Estimates for ideal, clean interfaces

Crystal; Theory; Remark; Work of separation [J/m²]
TaSe3(10-1)/ThO2(111) stack; ML-estimated r2SCAN+rVV10; this method failed a lab check: work of separation; 0.4
Cmcm HfGe2(001) on I4/mmm Hf3Te2(001); ML-estimated r2SCAN+rVV10; -; 0.68
Ti6O(0001)/Ti3O(0001) stack; ML-estimated r2SCAN+rVV10; -; 4.7
Cu(110)/Ti2C(110) stack; ML-estimated r2SCAN+rVV10; -; 4.06
CuSe2(010)/Cu6Sn5(100) stack; ML-estimated r2SCAN+rVV10; -; 0.86
CuMnAs(001)/Li(110) stack; ML-estimated r2SCAN+rVV10; -; 2.19
TiH2(101)/SrSnO3(001) stack; ML-estimated r2SCAN+rVV10; this method failed a lab check: work of separation; 2.06
YbSi2(11-21)/Ti9Se2(010) stack; ML-estimated r2SCAN+rVV10; -; 2.32
Co(0001) on top of In2O3(0001) (corundum structure); ML-estimated r2SCAN+rVV10; this method failed a lab check: a work of adhesion's change between two substrates; 1.34
NdCd(100)/WC(10-10) stack; ML-estimated r2SCAN+rVV10; -; 3.5
NiSi2(110)/RuSi(110) stack; ML-estimated r2SCAN+rVV10; this method failed a lab check: work of separation; 3.3
R-3m Al4C3(0001) on C2/m Al2O3(100); ML-estimated r2SCAN+rVV10; -; 0.78
FePt(001)/tetragonal YSi2(103) stack; ML-estimated r2SCAN+rVV10; -; 4.91
Fm-3m Ir2P(111) on P6422 TaSi2(10-11); ML-estimated r2SCAN+rVV10; -; 3.83
Zr3Al3C5(0001)/Ti3AlN(100) stack; ML-estimated r2SCAN+rVV10; -; 2.78
NbIr(110)/Ti3AlN(110) stack; ML-estimated r2SCAN+rVV10; -; 5.01
Ni2Si(001)/AlN(10-10) stack; ML-estimated r2SCAN+rVV10; this method failed a lab check: work of separation; 2.76
PtAl(100)/HfO2(001) [Pbca] stack; ML-estimated r2SCAN+rVV10; this method failed a lab check: work of separation; 1.65
NaBiO3(0001)/CdTe(111)B stack; ML-estimated r2SCAN+rVV10; -; 0.61
TiGe2(111)/TaC(100) stack; ML-estimated r2SCAN+rVV10; -; 1.48
NbAs(101)/In(001) stack; ML-estimated r2SCAN+rVV10; -; 1.91
PtGe(001)/YZn(100) stack; ML-estimated r2SCAN+rVV10; -; 3.29
HgIn(10-14)/Y2C(10-14) stack; ML-estimated r2SCAN+rVV10; -; 1.92
Fm-3m TiN(100) on Fm-3m PaN(100); ML-estimated r2SCAN+rVV10; -; 1.99
PaAs2(001)/Ti3AlC2(0001) stack; ML-estimated r2SCAN+rVV10; -; 3.1
RuTe2(110)/ErAuSn(110) stack; ML-estimated r2SCAN+rVV10; -; 2.07
Mo(110) on top of Si-terminated V3Si(111) (A15 structure); ML-estimated r2SCAN+rVV10; this method has passed no lab check, and failed one on pairs that react; 4.53
YIr2(100)/Pd(110) stack; ML-estimated r2SCAN+rVV10; -; 4.34
CaSO4(010)/ferroelectric orthorhombic HfO2(100) stack; ML-estimated r2SCAN+rVV10; -; 0.9
R-3m RbErS2(10-14) on Fm-3m Li2Te(111); ML-estimated r2SCAN+rVV10; -; 0.59
Pm-3m AuZn(110) on Fm-3m InTe(111); ML-estimated r2SCAN+rVV10; -; 1.17
Pt3Si(11-1)/rhombohedral Al2O3(0001) stack; ML-estimated r2SCAN+rVV10; this method failed a lab check: work of separation; 1.52